Q: What does ML-HSE06 give for H14PdC15N8Cl2 (space group C2/c)?
A: The predicted energy band gap is 3.24 eV.

Task: estimate the ML-r2SCAN result for triclinic Cs2CdTe4O14·2H2O (space group P-1, #2).
Answer: static relative permittivity 8.1

Q: What does ML-r2SCAN give for cubic PbNiHf (space group F-43m, #216)?
A: The conduction-band effective mass is 0.58 m₀.

Task: estimate the ML-r2SCAN+U+rVV10 result for C7H14CuO12 (space group P-1).
Answer: conduction-band effective mass 18.8 m₀

Q: What does ML-PBEsol give for CsSr2I5 (space group I4/mcm)?
A: The bulk modulus is 15.7 GPa.

Task: estimate the ML-r2SCAN result for cubic Au3Cu4SrO12 (space group Im-3, #204).
Answer: bulk modulus 187 GPa

Q: What does ML-r2SCAN+rVV10 give for bilayer Mn2SbI2 (remark: this method failed a lab check)?
A: The work of separation W_sep is 0.244 J/m^2.

Q: What does ML-r2SCAN give for the (001) tetragonal Th3Ge surface (space group P42/n, #86)?
A: The surface formation energy is 1.20 J/m^2.

Q: What does ML-r2SCAN+rVV10 with HSE06 band edges give for NaI (110) covered by RbYS2 (10-14)?
A: The valence band offset ΔEv (positive if lower in NaI) is 0.49 eV.

Task: estimate the ML-r2SCAN result for the (210) orthorhombic ZnAgBa surface (space group Pnma, #62).
Answer: work function Φ 2.63 eV

Task: estimate the ML-r2SCAN with HSE06's shift result for amorphous P58Mg33B9 oxide (remark: a learned potential made the glass; this method failed a lab check).
Answer: predicted Tauc band gap 7.28 eV

Task: estimate the ML-r2SCAN result for the (02-21) rhombohedral Al2LiFr5F12 surface (space group R3, #146).
Answer: surface formation energy 0.27 J/m^2

Q: What does ML-r2SCAN+rVV10 give for Zr(0001) on Ta2O5(110) (B-type pentoxide structure) (remark: this method failed a lab check)?
A: The W_sep is 2.55 J/m^2.

Q: What does ML-r2SCAN+rVV10 give for monoclinic Ti2Te3 (space group C2/m, #12)?
A: The bare plasma frequency ωpl is 1.49 eV.

Task: estimate the ML-r2SCAN+U result for MnTi(BO3)2 (space group R-3).
Answer: conduction-band effective mass 9.2 m₀

Task: estimate the ML-r2SCAN result for a Pt2Ge/Si (110) stack.
Answer: interfacial energy -0.73 J/m^2

Task: estimate the ML-r2SCAN result for amorphous Co0.75Ta0.14W0.11 (remark: a learned potential made the glass; the modulus is about 15% above a fully relaxed glass's).
Answer: modulus of elasticity in tension 176 GPa

Task: estimate the ML-r2SCAN result for the (170) surface of Pb5HfGe4O15 (space group Cmm2).
Answer: surface formation energy 0.83 J/m^2

Q: What does ML-r2SCAN give for tetragonal ScGe3 (space group I4/mmm, #139)?
A: The bulk resistivity at room temperature is 26.5 μΩ·cm.

Task: estimate the ML-r2SCAN result for tetragonal ScK2Si4O10F (space group I4/m, #87) (remark: without LO-TO splitting).
Answer: highest optical phonon frequency at Γ 1159 1/cm

Q: What does ML-r2SCAN+rVV10 give for amorphous Mo77La12Si6Al5 oxynitride with 24% N (remark: a learned potential made the glass)?
A: The volumetric mass density is 5.33 g/cc.

Q: What does ML-r2SCAN with HSE06 band edges give for TiRe on N-terminated diamond(001) (remark: this method failed a lab check)?
A: The barrier height ΦBn is 3.51 eV.

Task: estimate the ML-r2SCAN and r2SCAN+rVV10 result for GeAsSe (space group C2/m).
Answer: static relative permittivity 12.0

Q: What does ML-r2SCAN+rVV10 give for triclinic Se8H5Sb4NaO4 (space group P-1, #2)?
A: The conduction-band effective mass is 0.51 m₀.